| Compound | Symmetry | Functional | Imaginary dielectric function ε$_{2}$(633 nm) |
|---|---|---|---|
| Ca3RuCu2 | P4/mmm | ML-r2SCAN | 11.0 |